- zirconium niobium oxide ZrNbO4 [I41md]: ML-r2SCAN (remark: probably metallic, and in good metals electrons carry most of the heat) minimum lattice thermal conductivity 1.6 W/(m K)